Surrogate-model predictions

With ML-r2SCAN+rVV10, we obtain for tetragonal InGaAs₂(100) [zincblende (110)] on tetragonal ZnSnP₂(110) a work of separation of 1.74 J/m².
Calculations on InSe(0001) [P-6m2] on hexagonal CdS(0001)A with ML-r2SCAN+rVV10 yield a work of separation of 0.28 J/m².
Calculations on cubic Co₂FeAl(100) on cubic TbAs(100) with ML-r2SCAN+rVV10 yield a work of separation of 3.18 J/m².
With ML-r2SCAN+rVV10, we obtain for Pm-3m TmMg(110) on Pm-3m ThRh3(100) a work of separation of 4.31 J/m².
With ML-r2SCAN+rVV10, we obtain for tetragonal K₂PdCl₄(111) on rhombohedral TlBiS₂(10-11) a work of separation of 0.44 J/m².
With ML-r2SCAN+rVV10, we obtain for orthorhombic W₂C(101) on cubic TiC(100) a work of separation of 4.17 J/m².
Calculations on cubic YPd₃(111) on tetragonal BaZrN₂(001) with ML-r2SCAN+rVV10 (remark: this method failed a lab check: work of separation) yield a work of separation of 1.15 J/m².
Calculations on R-3m Bi(01-12) on P63/mcm Ta5N6(10-10) with ML-r2SCAN+rVV10 yield a work of separation of 2.09 J/m².
With ML-r2SCAN+rVV10, we obtain for cubic Pt(110) on cubic Na₃OCl(110) (remark: this method failed a lab check: work of separation) a work of separation of 1.32 J/m².
With ML-r2SCAN+rVV10, we obtain for hexagonal Ti₅Si₃(10-10) on cubic LaRu₂(100) a work of separation of 3.99 J/m².
With ML-r2SCAN+rVV10, we obtain for tetragonal TiH₂(101) on cubic HoHg(110) a work of separation of 1.91 J/m².
With ML-r2SCAN+rVV10, we obtain for trigonal CaCd₂Sb₂(01-11) on rhombohedral KLaTe₂(01-12) a work of separation of 1.1 J/m².
With ML-r2SCAN+rVV10, we obtain for cubic Th(110) on tetragonal BaTiO₃(210) (remark: this method failed a lab check: work of separation) a work of separation of 2.56 J/m².
Calculations on monoclinic HfTe₃(001) on cubic V(100) with ML-r2SCAN+rVV10 yield a work of separation of 2.06 J/m².
Calculations on Fd-3m La2Zr2O7(110) on Fm-3m Li2Se(110) with ML-r2SCAN+rVV10 yield a work of separation of 0.63 J/m².
Calculations on hexagonal TaB₂(10-12) on orthorhombic Ni₂Ge(001) with ML-r2SCAN+rVV10 yield a work of separation of 4.32 J/m².
With ML-r2SCAN+rVV10, we obtain for rhombohedral Y₂C(0001) on orthorhombic Ba₂ZnAs₂(010) (remark: this method failed a lab check: work of separation) a work of separation of 0.91 J/m².
Calculations on monoclinic InNbO₄(110) on orthorhombic FeAs₂(010) with ML-r2SCAN+rVV10 yield a work of separation of 1.08 J/m².
Calculations on rhombohedral NiS(02-21) on cubic Ge(111) with ML-r2SCAN+rVV10 (remark: this method failed a lab check: work of separation) yield a work of separation of 1.42 J/m².
Calculations on tetragonal CoPt(101) on cubic Si(100) with ML-r2SCAN+rVV10 (remark: this method failed a lab check: work of separation) yield a work of separation of 3.29 J/m².
With ML-r2SCAN+rVV10, we obtain for cubic PtAl(111) on rhombohedral RbTmS₂(0001) (remark: this method failed a lab check: work of separation) a work of separation of 0.48 J/m².
With ML-r2SCAN+rVV10, we obtain for Nb(110) on RuB₂(210) (ruthenium diboride structure) (remark: this method has passed no lab check, and failed one on pairs that react) a work of separation of 4.55 J/m².
With ML-r2SCAN+rVV10, we obtain for cubic TiRu(110) on cubic La₂Hf₂O₇(110) (remark: this method failed a lab check: work of separation) a work of separation of 1.4 J/m².
With ML-r2SCAN+rVV10, we obtain for Pnnm PtGe2(010) on I4/mcm Ta2B(211) a work of separation of 3.22 J/m².